ML estimates for known or invented materials:

At the ML-r2SCAN+rVV10 level, C10H7F3N2O2 (space group P21) shows a stiffness matrix element C11 of 21 GPa.
According to ML-r2SCAN+rVV10, I5Mg4Sb (space group C2/m) has an estimated min. direct gap (incl. SOC) of 1.68 eV.
At the ML-DD-r2SCANH with spin-orbit coupling level, Li3InAs2O8 (space group R3) shows a DD-r2SCANH minimum direct gap minus fundamental gap of 0.084 eV.
According to ML-r²SCAN, BaGe3Nb2 (space group P4/mmm) has a stiffness matrix element C44 of 47.4 GPa.
According to ML-r²SCAN, Fe6RhPd5 (space group Immm) has a B/G of 2.87.
According to ML-r²SCAN, Au3N8Ni4Zn9 (space group P-3m1) has a 550 nm reflectance of 35.3 %.
At the ML-r²SCAN level, ordered MnAl0.5In0.5Bi2 (space group C2) shows a ferromagnetic stabilization energy relative to the lowest competing magnetic order of 5 meV per magnetic atom.
At the ML-r²SCAN level, Au6CaSn4 (space group P-6m2) shows an imaginary part of the interband dielectric function at 1.25 eV of 40.4.